Machine-learning estimates, not calculations

With ML-r2SCAN, we obtain for vanadium migration by the interstitial mechanism in SiC [F-43m] (3C, charge +3) a migration barrier of 2.79 eV. Calculations on interstitial C next to interstitial N in HfZrO4 [Pc] (an ordered alloy) with ML-HSE06 yield a binding energy (positive if they attract) (C_i(-2) + N_i(-1) → C_i–N_i(-3)) of 0.43 eV. Calculations on a pair made of S incorporated on the O sublattice and an interstitial Ni atom in monoclinic zirconium(IV) oxide [P21/c] with estimated HSE06 yield a binding energy (positive if they attract) (S_O(0) + Ni_i(0) → S_O–Ni_i(0)) of 0.56 eV. Calculations on Hf on Y's site next to interstitial vanadium (V, which isn't a vacancy) in cubic Y2O3 [Ia-3] with ML-estimated HSE06 yield a binding energy (positive if they attract) (Hf_Y(+1) + vanadium_i(+2) → Hf_Y–vanadium_i(+3)) of -0.38 eV. With ML-estimated HSE06, we obtain for a pair made of C incorporated on the N sublattice and an interstitial Cu atom in cubic boron nitride a binding energy (positive if they attract) (between neutral defects) of 5.39 eV. Calculations on a pair made of Ag incorporated on the Al sublattice and Mo incorporated on the Al sublattice in w-aluminium nitride with ML-estimated HSE06 (remark: shallow levels aren't counted) yield a transition level above valence band (-1/-2) of 4.37 eV. Calculations on a pair made of F incorporated on the O sublattice and a Mg-site vacancy in B1 magnesium monoxide with estimated HSE06 yield a binding energy (positive if they attract) (F_O(+1) + v_Mg(-1) → F_O–v_Mg(0)) of 1.02 eV. Calculations on a pair made of C incorporated on the N sublattice and Sb incorporated on the Ga sublattice in wurtzite gallium mononitride with surrogate HSE06 yield a binding energy (positive if they attract) (C_N(-1) + Sb_Ga(+2) → C_N–Sb_Ga(+1)) of 1.55 eV. Calculations on a pair made of C incorporated on the Zn sublattice and a Zn-on-Se antisite in zinc-blende ZnSe with ML-predicted HSE06 yield a binding energy (positive if they attract) (Fermi level at the valence band's top) of -0.44 eV. Calculations on Br_i diffusion in diamond-cubic elemental silicon [Fd-3m] (q = -1) with ML-predicted r2SCAN yield a migration barrier of 1.07 eV. Calculations on interstitial Ni next to interstitial O in monoclinic HfO2 [P21/c] with ML-HSE06 (remark: shallow levels aren't counted) yield a transition level above valence band (+1/0) of 1.87 eV. Calculations on a pair made of Sb incorporated on the Mo sublattice and Si incorporated on the Mo sublattice in 2H-moly disulfide with ML-estimated HSE06 yield a binding energy (positive if they attract) (Sb_Mo(-1) + Si_Mo(-1) → Sb_Mo–Si_Mo(-2)) of -0.22 eV. Calculations on Lu on Si's site next to Si on N's site in beta-Si3N4 [P63/m] with ML-predicted HSE06 yield a binding energy (positive if they attract) (Lu_Si(+1) + Si_N(+2) + h⁺ → Lu_Si–Si_N(+4)) of 5.6 eV. With surrogate r2SCAN, we obtain for N_i diffusion in zircon-type ZrSiO4 [I41/amd] (q = -1) a migration barrier of 1.19 eV. Calculations on a pair made of Fe incorporated on the Al sublattice and Mg incorporated on the Al sublattice in rhombohedral lanthanum aluminium oxide with estimated HSE06 yield a binding energy (positive if they attract) (between neutral defects) of 0.82 eV. With ML-HSE06, we obtain for a pair made of C incorporated on the O sublattice and Sn incorporated on the La sublattice in A-lanthanum sesquioxide a binding energy (positive if they attract) (C_O(-2) + Sn_La(-1) → C_O–Sn_La(-3)) of 0.64 eV.